Surrogate-model predictions

Calculations on the body-centered cubic Na (110)/tetragonal Hf2Si (101) interface with ML-r2SCAN+rVV10 yield an interfacial work of separation of 1.07 J m⁻². With ML-r2SCAN+rVV10, we obtain for the cubic NiAl (110)/tetragonal Mo2N (100) interface an interfacial work of separation of 3.05 J m⁻². Calculations on Fm-3m Pd(111) on F-43m ScNiSb(110) with ML-r2SCAN+rVV10 (remark: this method failed a lab check: work of separation) yield an interfacial work of separation of 3.39 J m⁻². With ML-r2SCAN+rVV10, we obtain for Pb(001) on KBr(001) (rock salt structure) (remark: this method failed a lab check: a work of adhesion's change between two substrates) an interfacial work of separation of 0.27 J m⁻². Calculations on the MgCu2-type NdPt2 (110)/cubic Li2S (110) interface with ML-r2SCAN+rVV10 (remark: this method failed a lab check: work of separation) yield an interfacial work of separation of 1.21 J m⁻². Calculations on Im-3m W(111) on Fm-3m Fe3Si(111) with ML-r2SCAN+rVV10 yield an interfacial work of separation of 5.72 J m⁻². Calculations on the face-centered cubic Al (110)/orthorhombic La2TiO5 (001) interface with ML-r2SCAN+rVV10 (remark: this method failed a lab check: work of separation) yield an interfacial work of separation of 1.65 J m⁻². Calculations on P42/mnm GeO2(100) on Fm-3m Tl2PtCl6(111) with ML-r2SCAN+rVV10 yield an interfacial work of separation of 0.24 J m⁻². With ML-r2SCAN+rVV10, we obtain for the orthorhombic TiGe2 (001)/hexagonal Hf (0001) interface an interfacial work of separation of 3.8 J m⁻². Calculations on the α-GaF3 (10-14)/orthorhombic FeSe2 (010) interface with ML-r2SCAN+rVV10 yield an interfacial work of separation of 1 J m⁻². Calculations on the rock-salt NbN (100)/orthorhombic PtGe2 (101) interface with ML-r2SCAN+rVV10 yield an interfacial work of separation of 1.99 J m⁻². With ML-r2SCAN+rVV10, we obtain for R-3m KNdTe2(10-14) on P-3m1 La2O3(0001) an interfacial work of separation of 0.77 J m⁻². With ML-r2SCAN+rVV10, we obtain for the hexagonal TaB2 (10-11)/bcc Cs (110) interface an interfacial work of separation of 0.83 J m⁻². With ML-r2SCAN+rVV10, we obtain for the tetragonal NbRu (111)/orthorhombic Li2PdO2 (001) interface (remark: this method failed a lab check: work of separation) an interfacial work of separation of 2.34 J m⁻². With ML-r2SCAN+rVV10, we obtain for the cubic GaAs (110)/β-Zr2N2S (0001) interface an interfacial work of separation of 0.57 J m⁻². Calculations on the cubic LuPd (111)/cubic FeNi3 (100) interface with ML-r2SCAN+rVV10 yield an interfacial work of separation of 3.43 J m⁻².